A fitted model's guesses for known or invented materials (not first-principles results).

Si–Sc–La–O–N glass (17 at.% Si, 13.9 at.% Sc, 7.7 at.% La, 50.9 at.% O and 10.4 at.% N) was studied in ML-r2SCAN meta-GGA (remark: a learned potential made the glass), where its predicted gap with tail states equals 3.4 eV. amorphous Si80Y20 oxynitride with 32% N was studied in ML-r2SCAN meta-GGA (remark: a learned potential made the glass), where its predicted gap with tail states equals 3.6 eV.